Predictions of a model fitted to DFT for materials that may not exist.

Compound & Space group & Functional & (ρλ)_max (worst transport axis) [×10⁻¹⁶ Ω m²] \\
\hline
Fe$_4$Bi$_8$Te$_3$P$_2$ & Cm & ML-r2SCAN+rVV10 & 171 \\
zirconium nickel bismuth arsenide (Zr$_4$Ni$_3$BiAs$_6$) & P6$_3$/mmc & ML-DFT (r2SCAN) & 61 \\